Machine-learning estimates (not calculations).

We ran ML-r2SCAN on K₃P₂Pt(111) surface (space group #15) and found that its vacuum work function is 1.93 eV. When B₂OsV₂(110) surface (space group #58) is calculated with ML-r2SCAN, the vacuum work function is 4.45 eV. We ran ML-r2SCAN on Nb₃Zn(213) surface (space group #139) and found that its vacuum work function is 3.93 eV. When the (112) surface of PdPtSe2 (space group Pmmm) is calculated with ML-r²SCAN+rVV10, the vacuum work function is 5.38 eV.